SrAu₂SiSe₄ (space group C2/m) was studied in ML-r2SCAN+rVV10, where its cohesive energy of the solid equals 3.95 eV per atom.
Within ML-r2SCAN+rVV10, CaAg3Bi2 (space group C2/m) is found to have an interband ε2 at 1 eV of 21.6.
Within ML-r2SCAN+rVV10, P6/mmm LaGa2(0001) on R-3 CoPtF6(01-12) is found to have a minimum atom–atom distance between film and substrate of 2.24 Å.
Within ML-DFT-r2SCAN, ZrCo₄Zn₂ (space group P4₂/mnm) is found to have a minimum plasma frequency of 3.36 eV.
Y₂Sc₃As₅S₅ (space group R3m) was studied in ML-DFT-r2SCAN, where its crystallographic density Dx equals 4.40 g/cm³.
Ga2HfTaN5 (space group Pna21) was studied in ML-DFT-r2SCAN, where its binding energy per atom relative to free atoms (SOC included) equals 5.86 eV per atom.
Within ML-DFT-r2SCAN, La₃Ag₃Pt₂Zr (space group P-62m) is found to have a width of the hyperbolic region of 0.000 eV.
Mn₂Si(CTe)₆ (space group P-31m) was studied in ML-DFT-r2SCAN, where its c-axis electron effective mass equals 2.84 m₀.